Surrogate-model predictions

Mo3Ge(110) [Pm-3n] on a CaCrO4(101) [I41/amd] substrate / surrogate r2SCAN+rVV10 (remark: this method failed a lab check: work of separation) / work of separation: 2.33 J/m²
Si-terminated W5Si3(110) with a TiAl(101) overlayer / surrogate r2SCAN+rVV10 (remark: this method has passed no lab check, and failed one on pairs that react) / work of separation: 3.33 J/m²
PdAs2(111) [Pa-3] on a KErTe2(0001) [R-3m] substrate / surrogate r2SCAN+rVV10 (remark: this method failed a lab check: work of separation) / work of separation: 0.54 J/m²
Cu2GeTe3(010) [Imm2] on an Os(0001) [P63/mmc] substrate / surrogate r2SCAN+rVV10 / work of separation: 2.23 J/m²
P6/mmm YSi2(11-20) on P4/nmm BaZrN2(001) / surrogate r2SCAN+rVV10 (remark: this method failed a lab check: work of separation) / work of separation: 0.72 J/m²
ScAlN2(110) [Pmc21] [wurtzite (10-10)] on a RbBr(110) [Fm-3m] substrate / surrogate r2SCAN+rVV10 / work of separation: 0.74 J/m²
FeP2(001) [Pnnm] on a CaPtF6(01-12) [R-3] substrate / surrogate r2SCAN+rVV10 / work of separation: 1.15 J/m²
Lu(0001) [P63/mmc] on a V6Si5(011) [Ibam] substrate / surrogate r2SCAN+rVV10 / work of separation: 3.53 J/m²
W(100) [Im-3m] on a Ca4P2O(001) [I4/mmm] substrate / surrogate r2SCAN+rVV10 (remark: this method failed a lab check: work of separation) / work of separation: 2.03 J/m²
Ti3AlC(100) [Pm-3m] on an As2Se3(010) [P21/c] substrate / surrogate r2SCAN+rVV10 (remark: this method failed a lab check: work of separation) / work of separation: 2.46 J/m²
NaMgF3(010) [Pnma] on a ZnGeP2(100) [I-42d] substrate / surrogate r2SCAN+rVV10 / work of separation: 0.59 J/m²
K2PdCl4(111) [P4/mmm] on a LaOCl(001) [P4/nmm] substrate / surrogate r2SCAN+rVV10 / work of separation: 0.27 J/m²
Al(111) [Fm-3m] on a SrCl2(110) [Fm-3m] substrate / surrogate r2SCAN+rVV10 (remark: this method failed a lab check: work of separation) / work of separation: 0.31 J/m²
P63/mmc Tc(0001) on Cmcm InBr(110) / surrogate r2SCAN+rVV10 (remark: this method failed a lab check: work of separation) / work of separation: 1.27 J/m²
NdCd(111) [Pm-3m] on a Pt2Si(101) [I4/mmm] substrate / surrogate r2SCAN+rVV10 / work of separation: 3.05 J/m²
ZnSiAs2(110) [I-42d] on an InGaP2(100) [P-4m2] [zincblende (110)] substrate / surrogate r2SCAN+rVV10 / work of separation: 1.8 J/m²